A fitted model's guesses for known or invented materials:

With ML-r2SCAN+rVV10, we obtain for P6₃/mmc nickel antimonide (101̄0)/I4/mmm bismuth oxytelluride (101) an interfacial dipole shift of 0.79 eV.

With ML-r2SCAN+rVV10, we obtain for Fm3̄m cobalt(110)/Fm3̄m xenon(100), coincidence cell 4 an interfacial dipole shift of 0.98 eV.